Estimates, from a fitted model

Columns: ML-estimated highest Raman-active frequency [meV]; ML-estimated thermal conductivity [W/(cm K)]; ML-estimated bulk modulus B [GPa]; ML-estimated formation enthalpy per atom [eV atom⁻¹]; ML-estimated Debye temperature Θ_D [K]
rhombohedral B0.96Ge0.04 (No. 166) = 144, 0.41, 188, -0.07, 1156
Sr2HfS4 = 47.3, 0.013, 67, -2.15, 285
La0.3Lu0.7As = 25.1, 0.025, 86, -1.57, 285
K6Cr3NiWO16 = 125, 0.016, 32.2, -1.99, 287
OH6Se2I2 = 319, 0.009, 10.7, -0.40, 145
S0.05Sc0.95C = 103, 0.15, 158, -0.76, 715
HAg3(IrO3)2 = 161, 0.024, 120, -0.61, 230
Li2N2O4 = 171, 0.025, 25.7, -1.00, 359
rhombohedral Sn0.85In0.15Bi2Te4 (No. 166) = 17.9, 0.0066, 34.1, -0.26, 151
CaH4Pb2(BrO2)2 = 314, 0.008, 31.4, -1.42, 205
Sr6WO12 = 104, 0.017, 92, -2.62, 356
ScCoO3 = 85.5, 0.073, 215, -2.59, 616
ErVS4 (I41/amd) = 59.1, 0.029, 64, -1.41, 270
Ga0.78Fe1.22O3 = 89.5, 0.08, 190, -1.91, 585
Ca0.14Mg0.86O = 71.9, 0.10, 150, -3.12, 838
S2O5 = 172, 0.026, 9.2, -1.18, 217